# Surrogate-model predictions for real and hypothetical materials (not simulated directly)

When SrEr2Ga2O7 (space group Cmcm) is calculated with ML-r2SCAN (remark: 4f levels left out), the estimated smallest valence-to-conduction band separation at the same k-point is 4.0 eV. When ZnGa2Se4 (space group I-4) is calculated with ML-r²SCANh, the estimated smallest valence-to-conduction band separation at the same k-point is 2.6 eV. We ran ML-r2SCAN on Ge(CO3)2 (space group P21) and found that its estimated smallest valence-to-conduction band separation at the same k-point is 4.6 eV. When Ho2Ge2O7 (space group P-1) is calculated with ML-r2SCAN (remark: 4f levels left out), the estimated smallest valence-to-conduction band separation at the same k-point is 4.3 eV. When Ta2S5 (space group Fm-3m) is calculated with ML-HSE06, the estimated smallest valence-to-conduction band separation at the same k-point is 0.7 eV. We ran ML-r²SCAN+rVV10 on Mg2HgCaSe4 (space group I-42m) and found that its estimated smallest valence-to-conduction band separation at the same k-point is 1.9 eV. When MgCl2 (space group R-3m) is calculated with ML-HSE06, the estimated smallest valence-to-conduction band separation at the same k-point is 7.1 eV. When Sr3Y4O9 (space group Cmm2) is calculated with ML-HSE06, the estimated smallest valence-to-conduction band separation at the same k-point is 4.9 eV. When Mg2Sc2Se5 (space group Cmc2_1) is calculated with ML-r²SCAN+rVV10, the estimated smallest valence-to-conduction band separation at the same k-point is 1.8 eV. We ran ML-r²SCAN+rVV10 on HoPoI (space group I-43m) (remark: 4f levels left out) and found that its estimated smallest valence-to-conduction band separation at the same k-point is 1.6 eV. When NiMnO3 (space group Pnna) is calculated with ML-r²SCAN+U, the estimated smallest valence-to-conduction band separation at the same k-point is 1.9 eV. We ran ML-r²SCAN+rVV10 on Be4TeO3 (space group I-42m) and found that its estimated smallest valence-to-conduction band separation at the same k-point is 3.3 eV. We ran ML-HSE06 on GeBr3 (space group R-3) and found that its estimated smallest valence-to-conduction band separation at the same k-point is 3.7 eV. We ran ML-HSE06 on Rb2Mg3Mn6O16 (space group P-3m1) and found that its estimated smallest valence-to-conduction band separation at the same k-point is 3.5 eV. When AgZn2AlS4 (space group I-42m) is calculated with ML-GW (G0W0@r²SCAN), the estimated smallest valence-to-conduction band separation at the same k-point is 3.4 eV. We ran ML-HSE06 on SmTaO4 (space group Cmmm) (remark: 4f levels left out) and found that its estimated smallest valence-to-conduction band separation at the same k-point is 4.7 eV.